HgMn3Li2Br9 in #166; ML-r²SCAN+SOC; valence-band spin-splitting strength αv 0.0000 eV Å
Ba3Ca3TiNb3S20 in P-1; ML-r²SCAN+rVV10; maximum ωLO(Γ) 508 cm-1
VZrSiN in #164; ML-r2SCAN; imaginary part of the dielectric function at 633 nm 20.4
Zr7Ca7Rb14Sb2Se31 in #10; ML-r²SCAN+rVV10 shifted to the HSE06 gap; direct absorption onset at α = 10 μm⁻¹ 2.54 eV
Zn16Mn2TiMg32Sr6 in #166; ML-r2SCAN; visible light transmittance of a 10 nm film 23.1 %
GaIn2Li3Te6 in #122; ML-r²SCAN+rVV10; zero-point vibrational energy (ZPVE) 28.4 meV per atom
Bi2ZnGa in #160; ML-r²SCAN+rVV10; absorptive part of the interband relative permittivity at 5 eV 6.81
RhAgZnY in #129; ML-r2SCAN; imaginary part of the dielectric function at 633 nm 14.9
Pd3CoScRb in #11; ML-r2SCAN; maximum ρλ over the transport axes 90 ×10⁻¹⁶ Ω m²
La10Al3Bi3 in P-62m; ML-r2SCAN; ρλ 45.5 ×10⁻¹⁶ Ω m²
SrHf6N8 in Imm2; ML-r2SCAN; average sound velocity 3.65 km s⁻¹
AcScSe in P-6; ML-r2SCAN; cell volume per atom 28.9 Å^3/atom
Ti2OsO6 in P42/mnm; ML-r2SCAN; atomization energy per atom 6.43 eV/atom
Na2Pd2C3O9 in #155; ML-r²SCAN shifted to the HSE06 gap+SOC; ideal solar cell efficiency η (thickness L = 0.5 μm, direct absorption) 6.4 %
Ga(010) deposited on MoO2(100); ML-r²SCAN+rVV10; interfacial distance 1.58 Å
HgAl3Ti13N21 in #194; ML-r2SCAN; predicted bandgap volume deformation potential αV 0.58 eV